Crystal & Space group & Method & RMS Fermi velocity [×10⁵ m/s] \\
\hline
Cu$_{3}$Ca$_{3}$Si & Pmm2 & ML-DFT-r2SCAN & 4.63 \\
Ir$_{15}$MoGa$_{21}$Ta$_{23}$ & I-42m & ML-DFT-r2SCAN & 3.13 \\
MoScBC & Cmcm & ML-DFT-r2SCAN & 4.02 \\
Cs4KHg3F12 & Im-3m & ML-DFT-r2SCAN & 1.68 \\